Values estimated by a neural network for real and hypothetical materials (not first-principles results).

[ML-r2SCAN+rVV10 with HSE06 band edges] AlF3(01-12)/Ca3BiN(100) heterointerface: valence band offset ΔEv (positive if lower in the substrate) = -7.2 eV
[ML-r2SCAN+rVV10 with HSE06 band edges] LiF(100)/CuGaS2(110) heterointerface: valence band offset ΔEv (positive if lower in the substrate) = -4.8 eV
[ML-r2SCAN+rVV10 with HSE06 band edges] ZnSiN2(100)/Nb2O5(001) heterointerface, lattice match 2: valence band offset ΔEv (positive if lower in the substrate) = 1.3 eV
[ML-r2SCAN+rVV10 with HSE06 band edges] CaCN2(01-12)/Si(111) heterointerface, lattice match 3: valence band offset ΔEv (positive if lower in the substrate) = -2.5 eV
[ML-r2SCAN+rVV10 with HSE06 band edges] K2PdCl4(001)/LiB3O5(210) heterointerface: valence band offset ΔEv (positive if lower in the substrate) = 3.2 eV
[ML-r2SCAN+rVV10 with HSE06 band edges] Rb2P3(111)/Y2Si2O7(110) heterointerface: valence band offset ΔEv (positive if lower in the substrate) = 3.9 eV
[ML-r2SCAN+rVV10 with HSE06 band edges] Ba2ZnBi2(010)/CsGeI3(11-20) heterointerface: valence band offset ΔEv (positive if lower in the substrate) = 1.2 eV
[ML-r2SCAN+rVV10 with HSE06 band edges] Sr2PdO3(001)/PtS2(0001) heterointerface: valence band offset ΔEv (positive if lower in the substrate) = -0.1 eV
[ML-r2SCAN+rVV10 with HSE06 band edges] YTaO4(001)/Bi2O2Se(103) heterointerface, lattice match 2: valence band offset ΔEv (positive if lower in the substrate) = -2.6 eV
[ML-r2SCAN+rVV10 with HSE06 band edges] SrNb2O6(010)/CrSi2(10-10) heterointerface: valence band offset ΔEv (positive if lower in the substrate) = -3.8 eV
[ML-r2SCAN+rVV10 with HSE06 band edges] CaTa4O11(10-12)/InGaSb2(100) [zincblende (110)] heterointerface: valence band offset ΔEv (positive if lower in the substrate) = -3.7 eV
[ML-r2SCAN+rVV10 with HSE06 band edges] Pmmn CrSBr(001) on R-3m BaNiF6(10-10): valence band offset ΔEv (positive if lower in the substrate) = 2.9 eV
[ML-r2SCAN+rVV10 with HSE06 band edges] KPrO2(0001)/PtO2(010) heterointerface (remark: 4f levels left out): valence band offset ΔEv (positive if lower in the substrate) = 0.8 eV
[ML-r2SCAN+rVV10 with HSE06 band edges] RuGa2(001)/Bi2Se3(0001) heterointerface, lattice match 2: valence band offset ΔEv (positive if lower in the substrate) = 1.2 eV
[ML-r2SCAN+rVV10 with HSE06 band edges] Bi4Ge3O12(100)/tetragonal BaTiO3(110) heterointerface, lattice match 2: valence band offset ΔEv (positive if lower in the substrate) = -0.2 eV
[ML-r2SCAN+rVV10 with HSE06 band edges] ZnIn2Te4(100)/SnO2(110) heterointerface, lattice match 2: valence band offset ΔEv (positive if lower in the substrate) = 2.9 eV
[ML-r2SCAN+rVV10 with HSE06 band edges] ZnGeP2(100)/CdGeAs2(100) heterointerface: valence band offset ΔEv (positive if lower in the substrate) = -0.3 eV
[ML-r2SCAN+rVV10 with HSE06 band edges] Pnma GeSe(001) on P-3m1 CaMg2As2(0001): valence band offset ΔEv (positive if lower in the substrate) = -0.3 eV
[ML-r2SCAN+rVV10 with HSE06 band edges] ZnSnSb2(100)/Bi2MgO6(110) heterointerface: valence band offset ΔEv (positive if lower in the substrate) = 1.9 eV
[ML-r2SCAN+rVV10 with HSE06 band edges] V2O5(001)/Cu2SiS3(010) heterointerface: valence band offset ΔEv (positive if lower in the substrate) = -1.9 eV
[ML-r2SCAN+rVV10 with HSE06 band edges] Ar(111)/GaAs(100) heterointerface: valence band offset ΔEv (positive if lower in the substrate) = -6.3 eV
[ML-r2SCAN+rVV10 with HSE06 band edges] R-3m KErTe2(0001) on P63/mmc Na3P(0001) (remark: 4f levels left out): valence band offset ΔEv (positive if lower in the substrate) = -0.5 eV
[ML-r2SCAN+rVV10 with HSE06 band edges] K2Te(111)/trigonal SiO2(10-10) heterointerface: valence band offset ΔEv (positive if lower in the substrate) = 4.3 eV
[ML-r2SCAN+rVV10 with HSE06 band edges] I4/mmm Ba2HfS4(110) on Fdd2 Au2O3(010): valence band offset ΔEv (positive if lower in the substrate) = 0.4 eV